Estimated by a model fitted to DFT

α-Ti₃SiC₂(0001)/cubic ZnSe(110) junction | estimated r2SCAN+rVV10 (remark: this method failed a lab check: work of separation) | W_sep: 2.71 J/m2
orthorhombic Sr₂Nb₂O₇(010)/orthorhombic BaMgF₄(010) junction | estimated r2SCAN+rVV10 | W_sep: 1.07 J/m2
orthorhombic PtSi(100)/cubic InP(100) junction | estimated r2SCAN+rVV10 (remark: this method failed a lab check: work of separation) | W_sep: 1.96 J/m2
Fd-3m Ge(100) on Pm-3m CsPbBr3(110) | estimated r2SCAN+rVV10 | W_sep: 0.52 J/m2
cubic ScPdSb(110)/cubic CdSe(100) junction | estimated r2SCAN+rVV10 | W_sep: 1.6 J/m2
P213 PtAl(110) on P4/mmm TiAl(110) | estimated r2SCAN+rVV10 | W_sep: 3.36 J/m2
face-centered cubic Pd(111)/cubic BaSnO₃(110) junction | estimated r2SCAN+rVV10 (remark: this method failed a lab check: work of separation) | W_sep: 1.57 J/m2
cubic Mo₃Ge(100)/L12 NbRh₃(100) junction | estimated r2SCAN+rVV10 | W_sep: 4.38 J/m2